Estimates, from a fitted model

Columns: ML-estimated surface electron affinity [electron-volts]; ML-estimated Debye temperature [K]; ML-estimated band gap energy [eV]; ML-estimated bulk modulus K [gigapascals]; ML-estimated volume per atom V₀ [Å^3]
Ag2Te2O5 = 2.85 200 3.07 40.7 15.4
C4Se2BrN2Cl = 3.54 160 2.98 11.3 20
Zn1.4Sn0.6N2 = 4.31 460 1.42 144 12.6
Zn0.4Sn1.6N2 = 4.14 390 1.39 122 14.2
Ga4CrNaTe8 = 4.25 180 0.80 27.4 30
YP2 [P6/mmm] = 3.79 400 0.80 82 19.8
thallium phosphide (TlP) = 4.00 200 0.41 55 26
ZrMnN2 = 2.46 540 1.49 177 11.4
Cs3Sb0.95S0.05 = 0.55 110 1.38 12.3 48
In2AgSbSe2 = 4.41 180 0.65 45.7 30
AgB2S2Br3 = 3.24 150 3.22 16.3 24
Fe2Ba3Se5 = 3.01 200 0.93 38.7 29
BrCu2 = 3.50 180 2.27 43.3 19.2
FI = 4.66 140 2.18 11.7 25
RhCuSe2 [I-42d] = 4.73 220 0.57 92 18.8
W2Mn3S7 = 3.81 280 1.39 69 18.4
Cs0.5K0.5Ho2Ag3Te5 = 3.18 160 1.24 34.8 30
H5SN2IO4 = 2.66 220 3.93 13.6 12.4
Ir0.201Rh0.469S2 = 4.76 420 1.35 119 16.5
H2Se = 2.66 170 4.24 7.9 17.2
Ru2Fe2Sr3O10 = 4.10 420 0.84 154 12.1
Na0.3Tl0.0408InTe2Cu0.6392 = 4.14 170 0.93 32.5 30
Ge2CWBr3O5 = 4.10 180 2.84 16.0 22
Pd0.2425Pb0.7275S2 = 4.29 200 0.97 40.5 23